# Predictions of a model fitted to DFT for possibly hypothetical materials (not first-principles results)

ML-r2SCAN meta-GGA run on Fe3Co2Rh2 (R-3m) finished: ρ × λ (worst axis) = 13.0 ×10⁻¹⁶ Ω m²
ML-r2SCAN meta-GGA run on Si2Ga2Al (Cmc21, No. 36) finished: ρ × λ (worst axis) = 62 ×10⁻¹⁶ Ω m²
ML-r2SCAN meta-GGA run on VMoH (Cmcm, No. 63) finished: ρ × λ (worst axis) = 12.1 ×10⁻¹⁶ Ω m²
ML-r2SCAN meta-GGA run on BaAs2Si3 (P6/mmm, No. 191) finished: ρ × λ (worst axis) = 43.3 ×10⁻¹⁶ Ω m²
ML-r2SCAN meta-GGA run on Ti3NbZn2 (P4/mmm, No. 123) finished: ρ × λ (worst axis) = 45.3 ×10⁻¹⁶ Ω m²
ML-r2SCAN meta-GGA run on Zr2Zn3Al (Fmmm) finished: ρ × λ (worst axis) = 26.9 ×10⁻¹⁶ Ω m²
ML-r2SCAN meta-GGA run on LaRuPC (P4/nmm, No. 129) finished: ρ × λ (worst axis) = 32.8 ×10⁻¹⁶ Ω m²
ML-r2SCAN meta-GGA run on AlV9S18 (P-3m1, No. 164) finished: ρ × λ (worst axis) = 241 ×10⁻¹⁶ Ω m²